Values estimated by a neural network for materials that may not exist (not calculations).

| formula | space group | system | functional | result |
|---|---|---|---|---|
| Pb3Pd4(10-13) surface | P-3m1 | - | ML-BEEF-vdW, on RPBE's structures | O adsorption energy (BEEF-vdW) 1.35 eV |
| TmH2 | Fm-3m | (111) surface | ML-r2SCAN | r²SCAN ΔE_ads(H) -0.40 eV |
| Fe3GeSb2(100) surface | Cmmm | - | an ML model of the study of adsorption in HSE06 (starting from r²SCAN+rVV10's structures) | energy of hydrogen adsorption with the Heyd–Scuseria–Ernzerhof (HSE06) functional -0.46 eV |
| Pd6MoMg(001) surface | P4/mmm | - | ML-r2SCAN | r²SCAN ΔE_ads(H) -0.53 eV |
| CrO | P-6m2 | (10-10) surface | an ML model of the study of adsorption in HSE06+D4 (starting from r²SCAN's structures) | E_ads of CO (HSE06+D4) -1.24 eV |
| Ca5Sc3Ga3O14 | Cmc21 | (010) surface | ML-RPBE | E_ads of CO (RPBE) -0.42 eV |
| CdNi6SbB4(001) surface | Cm | - | ML-r2SCAN | energy of adsorption of CH3 (r²SCAN meta-GGA) 0.57 eV |
| Pt7Ho2(10-11) surface | P-31m | - | ML-RPBE | Ead of C using RPBE 2.14 eV |
| Li3Si | Fm-3m | (110) surface | ML-r2SCAN | r²SCAN ΔE_ads(O) -2.09 eV |
| Ti8As5(112) surface | P-4m2 | - | ML-r2SCAN | energy of adsorption of NH3 (r²SCAN meta-GGA) -1.60 eV |
| Al2MnLa(010) surface | Cmcm | - | ML-r2SCAN | r²SCAN ΔE_ads(H) -0.56 eV |
| MgCu23Al8 | Fm-3m | (110) surface | ML-RPBE | Ead of H using RPBE -0.21 eV |
| CuYSi2(100) surface | P4/nmm | - | an ML model of the study of adsorption in HSE06 (starting from r²SCAN's structures) | energy of hydrogen adsorption with the Heyd–Scuseria–Ernzerhof (HSE06) functional -0.78 eV |
| Pt4Pd3Ir(101) surface | I4/mmm | - | ML-RPBE | Ead of H using RPBE -0.47 eV |
| GdRb3I6(100) surface | C2 | - | an ML model of the study of adsorption in HSE06+D4 (starting from r²SCAN+rVV10's structures) | E_ads of CO (HSE06+D4) -0.29 eV |
| GaIr4Sb3(011) surface | Pm | - | an ML model of the study of adsorption in HSE06 (starting from r²SCAN+rVV10's structures) | CO adsorption energy (HSE06) -1.87 eV |